* trigonal ordered CuBSe₂.₇₅S₀.₂₅ (P3̄m1, no. 164): an ML model of an optimally tuned hybrid with spin-orbit coupling predicted energy gap 1.07 eV
* orthorhombic Pd₂Ni₁₄Zn₈Y₇Ca (Cmcm, no. 63): ML-r²SCAN predicted energy gap 0.00 eV
* triclinic Na₂CuSe₂O₈ (P1̄, no. 2), neutral O vacancy (VO), O-rich limit: ML-r²SCAN energy of formation 1.16 eV
* Al₀.₁₈₇₅In₀.₈₁₂₅As/CdSe₀.₀₆₂₅S₀.₉₃₇₅, strained to InP (001): ML-HSE06 with spin–orbit coupling (remark: this method failed a lab check) ΔE_c (second layer relative to the first layer) -0.04 eV
* SrZrO3/BiAl0.5Y0.5O3 on NaTaO3(001): an ML model of a dielectric-dependent hybrid with spin–orbit coupling (remark: this method failed a lab check) ΔE_c (second layer relative to the first layer) -1.37 eV
* monoclinic cesium titanium selenide (Cs₂TiSe₄) (C2/m, no. 12), vacancy-mediated Cs self-diffusion, ion charge: 1, path: the easiest: ML-HSE06 on a learned potential's paths migration energy 0.43 eV
* tetragonal intermetallic Ir₅Pd₃ (P4/mmm, no. 123): ML-r2SCAN+rVV10 G-modulus 137 GPa
* RuAl/InGaP₂ (001) stack: ML-r2SCAN with HSE06 band edges (remark: this method failed a lab check) Schottky barrier Φ_n 0.86 eV
* tetragonal LaOBr (P4₂/mnm, no. 136): ML-r²SCAN (remark: without LO-TO splitting) highest optical phonon frequency at Γ 462 cm-1
* Rh (111)/scheelite-structured HfGeO₄ (112): ML-r2SCAN+rVV10 with HSE06 band edges Schottky barrier Φ_n 3.10 eV
* 74ZnO·19GeO₂·7MgO glass: ML-r2SCAN+rVV10 (remark: a learned potential made the glass) tensile modulus 87 GPa
* Sr2Pu3HgO9 (P21): ML-r²SCAN G-modulus 44.4 GPa
* amorphous In55W35Ag10 oxide: ML-r2SCAN+rVV10 (remark: a learned potential made the glass) E_form -1.94 eV atom⁻¹
* ML Sb₂Te₃ in contact with Pb (111): ML-r2SCAN+rVV10 unrelaxed interfacial cleavage energy 0.45 J/m^2
* TiNi₂Ga/H-terminated diamond (001) stack: ML-r2SCAN with HSE06 band edges (remark: this method failed a lab check) Schottky barrier Φ_n 4.91 eV
* orthorhombic Mg₁₆NS₁₅ (Fmm2, no. 42): ML-r²SCAN ε_∞ (r2SCAN) 4.01
* monoclinic sodium hafnium gold oxide (Na₂Hf₅Au₄O₁₃) (C2/c, no. 15): ML-HSE ion-clamped dielectric constant 4.48
* CsAgBe2F6 (Pc): ML-r²SCAN conduction-band effective mass 0.70 m_0
* Au₂Ga/InP (110) stack: ML-r²SCAN areal energy density of the interface 0.39 J/m^2
* tetragonal AgSrSeF (P4/nmm, no. 129), N on the Se site (NSe): ML-HSE (remark: further charges may be stable) acceptor ionization energy (0/1-) 1.09 eV
* BL MoNI₃: ML-r2SCAN+rVV10 (remark: this method failed a lab check) work of separation W_sep 0.216 J/m^2
* tetragonal Fe₅VLa₂BaN₅ (P4₂/mnm, no. 136), (110)-oriented surface: ML-GGA-PBEsol vacuum work function 2.71 eV
* hexagonal Nb₂AlC (0001) on top of rhombohedral Bi₂Te₃ (0001): ML-r2SCAN+rVV10 with HSE06 band edges (remark: this method failed a lab check) Schottky barrier Φ_n -0.69 eV
* Si₀.₇₆La₀.₁₉Sr₀.₀₅O₁.₆₉₃N₀.₁₀₈ glass: ML-HSE (remark: a learned potential made the glass) predicted E_g including tail states 5.09 eV
* ML GaTe in contact with NiSi₂ (110): ML-r2SCAN+rVV10 with HSE06 band edges (remark: this method failed a lab check) Schottky barrier Φ_n 0.86 eV
* K(110) on MoN(10−10) (δ-MoN structure): ML-r2SCAN+rVV10 (remark: this method failed a lab check) W_sep 1.05 J/m^2
* SnSe2 (P63/mmc), Sn and Se on each other's sites, charge: 0: ML-r2SCAN+rVV10 energy required to interchange two atoms on nearby lattice sites 3.40 eV
* tetragonal intermetallic TaCo₁₃Zn₂Al₄ (P4₂/m, no. 84): ML-r²SCAN incompressibility 177 GPa
* 41SnO₂·34.8GeO₂·13In₂O₃·11.2Ga₂O₃ glass: ML-r2SCAN+rVV10 (remark: a learned potential made the glass) gravimetric density 5.84 g/cm^3
* glassy Co₇₄Si₃P₁₄C₉: ML-r²SCAN (remark: a learned potential made the glass) E_form 0.02 eV atom⁻¹
* Be2Ge3S8 (P-4): ML-r²SCAN incompressibility 43.7 GPa
* LaMg2Si2 (I4/mmm), neutral Mg vacancy, Mg-rich: ML-r²SCAN energy of formation 0.87 eV